Machine-learning estimates, not calculations

ML-r2SCAN+rVV10 run on Fm-3m Ag(111) on C2/c Ba2ZnO3(001) (remark: this method failed a lab check: work of separation) finished: ideal work of separation (W_sep) = 0.8 J m-2
ML-r2SCAN+rVV10 run on Pbcn W2C(010) on Pnma SnSe(100) (remark: this method failed a lab check: work of separation) finished: ideal work of separation (W_sep) = 2.1 J m-2
ML-r2SCAN+rVV10 run on hexagonal Zr5Al3C(10-10) on orthorhombic CaTiO3(010) (remark: this method failed a lab check: work of separation) finished: ideal work of separation (W_sep) = 2.1 J m-2
ML-r2SCAN+rVV10 run on Fd-3m PrPt2(110) on P4/mmm CoPt(001) finished: ideal work of separation (W_sep) = 4.1 J m-2
ML-r2SCAN+rVV10 run on cubic CoSi(100) on hexagonal LaSeF(10-12) (remark: this method failed a lab check: work of separation) finished: ideal work of separation (W_sep) = 1.1 J m-2
ML-r2SCAN+rVV10 run on hexagonal Sr(0001) on B2 YAg(111) finished: ideal work of separation (W_sep) = 1.4 J m-2
ML-r2SCAN+rVV10 run on tetragonal HfH2(112) on rhombohedral PdCoO2(01-15) finished: ideal work of separation (W_sep) = 3.7 J m-2
ML-r2SCAN+rVV10 run on rock-salt InTe(111) on fcc Ag(111) finished: ideal work of separation (W_sep) = 1.3 J m-2